Estimated by a model fitted to DFT

[ML-estimated r²SCAN+rVV10] AuSn(10-10) [P6_3/mmc]/SrS2(112) [I4/mcm] stack (remark: this method failed a lab check: work of separation): work of separation W_sep = 0.8 J/m2
[ML-estimated r²SCAN+rVV10] HfB2(10-11) [P6/mmm]/CdTe(100) [F-43m] stack (remark: this method failed a lab check: work of separation): work of separation W_sep = 1.7 J/m2